Estimates for ideal, clean interfaces

According to surrogate r2SCAN+rVV10, P6/mmm HfB2 (0001) on P-62m Pd2Si (11-21) has a work of separation of 4.31 J/m². At the surrogate r2SCAN+rVV10 level, P-3m1 PdTe2(0001) on P63/mmc InSe(0001) (remark: this method failed a lab check: work of separation) shows a work of separation of 0.32 J/m². According to surrogate r2SCAN+rVV10, Pmmn Cu3Sn (100) on P6_3/mmc BaNiO3 (10-10) (remark: this method failed a lab check: work of separation) has a work of separation of 0.76 J/m². According to surrogate r2SCAN+rVV10, Ibam Ti6Ge5 (010) on Fm-3m Ir (110) has a work of separation of 5.74 J/m². According to surrogate r2SCAN+rVV10, Fm-3m CsF (100) on P4/nmm CaHBr (001) has a work of separation of 0.14 J/m². According to surrogate r2SCAN+rVV10, P6_3/mmc Be (0001) on Cmcm DyCl3 (021) (remark: this method failed a lab check: work of separation) has a work of separation of 0.32 J/m². At the surrogate r2SCAN+rVV10 level, P6_3/mmc MnAs (10-10) on C2/m Ni3Sn4 (20-1) shows a work of separation of 1.66 J/m². At the surrogate r2SCAN+rVV10 level, Cmce Ga (001) on Fddd TiSi2 (111) shows a work of separation of 1.59 J/m². At the surrogate r2SCAN+rVV10 level, P42/nmc HgI2(001) on F-43m YNiBi(100) shows a work of separation of 1.33 J/m². At the surrogate r2SCAN+rVV10 level, P4/mmm FePt (101) on Pmmn CrSBr (001) (remark: this method failed a lab check: work of separation) shows a work of separation of 0.32 J/m². At the surrogate r2SCAN+rVV10 level, Fm-3m TiN (100) on P4_32_12 Y2Ge2O7 (001) (remark: this method failed a lab check: work of separation) shows a work of separation of 1.32 J/m². According to surrogate r2SCAN+rVV10, Pn-3m Ag2O (100) on P2/c GdTaO4 (11-1) has a work of separation of 1.23 J/m². According to surrogate r2SCAN+rVV10, P6/mmm ZrB2 (0001) on P-6m2 WN (0001) has a work of separation of 6.15 J/m². At the surrogate r2SCAN+rVV10 level, P4/mmm CoPt (100) on I4_1/amd TiO2 (112) (remark: this method failed a lab check: work of separation) shows a work of separation of 1.18 J/m². According to surrogate r2SCAN+rVV10, the Ru (0001)–Ti-terminated Ti5Si3 (10−11) interface (remark: this method has passed no lab check, and failed one on pairs that react) has a work of separation of 4.86 J/m². According to surrogate r2SCAN+rVV10, Fm-3m Fe3Al (110) on P4/mmm CoPt (101) has a work of separation of 4.5 J/m².